Estimates, from a fitted model

# ML-estimated Debye temperature Θ_D [K]; ML-estimated Young's modulus [gigapascals]
GeOPbSe | 170 47.2
Re2Ta4Te8 | 150 61
Re3Ho2Si5 | 340 225
IrYGe3 | 290 128
Im-3 SmZr0.2Fe3.8As12 | 410 202
P4_2/nmc Co4DySe4 | 280 99
Mn2Al9Sr | 440 130
P6/mmm SrGa0.52Al0.48Ge | 280 87
Ti5Ni1.09Sb1.91 | 330 155
Sr3Si13Ni4 | 470 151
VOAl | 600 240
LiH3I4 | 120 11.5
Ru5Pt6 | 380 360
Hf2InS | 240 137
Re3Ge6.8N0.2 | 410 261
HfInPd | 260 158